Predictions of a model fitted to DFT for real and hypothetical materials:

ML-r2SCAN gives AlGaHf2 (P21/c, #14) an interband ε2 (0.75 eV) of 39.3. ML-r2SCAN gives NbPt4Mg3 (R-3m) a volume of 15.8 Å³ per atom. ML-r2SCAN+SOC gives K2SbF5 (Cmcm, #63) a r2SCAN gap with the coupling of 5.34 eV. ML-r2SCAN gives BiCoCa (F-43m, #216) an interband ε2 (5 eV) of 7.76. ML-r2SCAN gives In3Cu3Si3Te8O4 (I-4) a r2SCAN gap without the coupling of 0.71 eV. ML-r2SCAN+rVV10 with HSE06 band edges predicts that Br on Se's site in AgGaP2Se6 (P-31c) (in the growth that favours it most) (remark: further charges may be stable) has a formation energy with Fermi level at valence band top (charge +1) of 0.49 eV. ML-r2SCAN+rVV10 predicts that CoY5N4 (I4/m, #87) has a universal anisotropy index of 0.086. ML-r2SCAN predicts that CuRhHfSc (F-43m, #216) has a hydrostatic bulk modulus of 142 GPa. ML-r2SCAN+SOC gives AgRbSeO4 (P212121, #19) a r2SCAN gap with the coupling of 2.28 eV. ML-r2SCAN predicts that CuLaCaGe3 (Fmmm, #69) has a rms Fermi velocity of 4.35 ×10⁵ m/s. ML-r2SCAN+rVV10 and r2SCAN gives InBi3S6 (P21/m, #11) a hole Frohlich coupling of 1.96. ML-DD-r2SCANH with spin-orbit coupling predicts that NaCaYMoO6 (P21) has an excess of the least direct gap over the band gap by DD-r2SCANH of 0.032 eV. ML-r2SCAN predicts that Ni2Sc2Y (I4/mmm, #139) has a permittivity at 633 nm (ε1) of -1.2. ML-r2SCAN gives Sr6In5Zn (Cmmm) a daylight through a 10 nm film of 37.6 %. ML-r2SCAN predicts that Rb2GeO3 (P-31c, #163) has an elastic constant (C44) of 15.2 GPa. ML-r2SCAN gives SnRh2LaAs (P4/nmm, #129) an elastic constant (C33) of 186 GPa.